Machine-learning estimates, not calculations

zinc-blende ZnS, Ag_Zn-B_Zn complex | ML-predicted HSE06 | association energy for Ag_Zn(0) + B_Zn(+1) → Ag_Zn–B_Zn(+1): 0.38 eV
alpha-Al2O3 in R-3c, 1NN complex of Ga on the Al sublattice with one Fe atom in an interstitial position | ML-HSE06 | complex binding energy, Ga_Al(-1) + Fe_i(0) → Ga_Al–Fe_i(-1): 0.84 eV
C in Fd3̄m, complex of B on a lattice site and vanadium on a lattice site | ML-estimated HSE06 | binding energy (> 0 is attractive) for (B_C-vanadium_C)⁻ from B_C⁻ + vanadium_C⁰: -0.41 eV
zinc-blende GaAs, Sn_Ga-Li_i complex | surrogate HSE06 | equilibrium binding energy at the valence band's top: -0.32 eV
monoclinic HfO2 in P21/c, B_Hf-O_i pair | ML-HSE06 | charge-neutral pair binding energy: 1.45 eV
2H-WS2, C_S substitutional defect and C on the S sublattice side by side | estimated HSE06 | neutral complex dissociation energy: 1.37 eV
h-BN in P63/mmc, nearest-neighbor pair of Cl in place of one N atom and Cl replacing a N atom | ML-estimated HSE06 | binding energy in the neutral charge state: 1.16 eV
fcc Ag, Ag-site F with an adjacent Ag vacancy | ML-estimated r2SCAN | migration barrier: 0.48 eV
zinc-blende GaSb, substitutional sodium on the gallium sublattice next to tellurium at an antimony site | ML-HSE06 | binding energy when E_F lies at the valence band's top: 0.73 eV
Hf0.5Zr0.5O2 in hafnia's polar orthorhombic form, with Hf and Zr in alternate (001) planes, +2 state of diffusing Ta interstitials | ML-estimated r2SCAN | migration energy: 2.19 eV
hexagonal La2O3, one Hf atom in place of a host La atom next to one B atom in place of a host La atom | ML-predicted HSE06 (remark: shallow levels aren't counted) | energy of the +1/-1 transition below the conduction band bottom: 0.73 eV
zincite (ZnO), Ag substituting for Zn next to C substituting for O | surrogate HSE06 (remark: shallow levels aren't counted) | E(+3/+1) − E_VBM: 1.23 eV
hafnon, HfSiO4, Ga on the O sublattice directly beside the Y-on-Si substitution | estimated HSE06 (remark: shallow levels aren't counted) | E(-1/-2) − E_VBM: 4.51 eV
cubic In2O3, complex of interstitial Cr and the Ge_In substitutional defect at nearest-neighbour separation | ML-HSE06 | binding energy (positive if they attract) (Ge_In(+1) + Cr_i(+2) → Ge_In–Cr_i(+3)): -0.29 eV
wurtzite GaN, one Na atom in place of a host Ga atom adjacent to the O interstitial | ML-predicted HSE06 (remark: shallow levels aren't counted) | transition level for +1/0 relative to the VBM: 0.45 eV
rhombohedral LaAlO3, Ca_La-Ni_La complex | surrogate HSE06 | binding energy of the complex formed via Ca_La(0) + Ni_La(+2) → Ca_La–Ni_La(+2): 0.49 eV